{"formula": "Al0.25Ga0.75As0.875Sb0.125/In0.5625Ga0.4375As heterostructure (substrate: GaP0.1875Sb0.8125(001))", "xc": "ML-HSE06 + SOC", "remark": "this method failed a lab check", "valence band offset ΔE_v (positive if lower in In0.5625Ga0.4375As) [eV]": 0.15}
{"formula": "Cd0.5Mg0.5S0.5Se0.5/InAs0.125P0.875 heterostructure (substrate: InP(001))", "xc": "ML-HSE06 + SOC", "remark": "this method failed a lab check", "valence band offset ΔE_v (positive if lower in InAs0.125P0.875) [eV]": -1.10}
{"formula": "Al0.8125Ga0.1875As/In0.6875Ga0.3125As0.25P0.75 heterostructure (substrate: InP(001))", "xc": "ML-HSE06 + SOC", "remark": "this method failed a lab check", "valence band offset ΔE_v (positive if lower in In0.6875Ga0.3125As0.25P0.75) [eV]": -0.03}
{"formula": "In0.5Ga0.5As/Hg0.6875Mg0.3125S0.9375Se0.0625 heterostructure (substrate: Al0.25Ga0.75Sb(001))", "xc": "ML-HSE06 + SOC", "remark": "this method failed a lab check", "valence band offset ΔE_v (positive if lower in Hg0.6875Mg0.3125S0.9375Se0.0625) [eV]": 0.83}
{"formula": "AlAs0.1875P0.5Sb0.3125/In0.125Al0.6875Ga0.1875P heterostructure (substrate: GaAs(001))", "xc": "ML-HSE06 + SOC", "remark": "this method failed a lab check", "valence band offset ΔE_v (positive if lower in In0.125Al0.6875Ga0.1875P) [eV]": 0.63}
{"formula": "Al0.125Ga0.875P/In0.375Al0.625P heterostructure (substrate: AlAs0.4375P0.5625(001))", "xc": "ML-HSE06 + SOC", "remark": "this method failed a lab check", "valence band offset ΔE_v (positive if lower in In0.375Al0.625P) [eV]": 0.31}
{"formula": "Si0.34375Ge0.65625/In0.875Ga0.125P heterostructure (substrate: Ge0.9Sn0.1(001))", "xc": "ML-HSE06 + SOC", "remark": "this method failed a lab check", "valence band offset ΔE_v (positive if lower in In0.875Ga0.125P) [eV]": 0.75}
{"formula": "CdSe0.625Te0.375/MgS0.25Te0.75 on CdSe0.75Te0.25(001)", "xc": "ML-HSE06 + SOC", "remark": "this method failed a lab check", "valence band offset ΔE_v (positive if lower in MgS0.25Te0.75) [eV]": 0.36}
{"formula": "GaSb/In0.25Al0.75As0.5625Sb0.4375 heterostructure (substrate: InAs(001))", "xc": "ML-HSE06 + SOC", "remark": "this method failed a lab check", "valence band offset ΔE_v (positive if lower in In0.25Al0.75As0.5625Sb0.4375) [eV]": 0.58}
{"formula": "InAs/Al0.375Ga0.625As0.4375Sb0.5625 heterostructure (substrate: InP(001))", "xc": "ML-HSE06 + SOC", "remark": "this method failed a lab check", "valence band offset ΔE_v (positive if lower in Al0.375Ga0.625As0.4375Sb0.5625) [eV]": -0.15}
{"formula": "In0.125Al0.875As0.625P0.375/ZnS heterostructure (substrate: GaP(001))", "xc": "ML-HSE06 + SOC", "remark": "this method failed a lab check", "valence band offset ΔE_v (positive if lower in ZnS) [eV]": 1.21}
{"formula": "GaSb/In0.75Al0.25P heterostructure (substrate: In0.875Al0.125As(001))", "xc": "ML-HSE06 + SOC", "remark": "this method failed a lab check", "valence band offset ΔE_v (positive if lower in In0.75Al0.25P) [eV]": 1.01}